Estimates from a network trained on simulations for possibly hypothetical materials (not calculations):

- LaCuGaAl (R3m): ML-r²SCAN Poisson ratio 0.265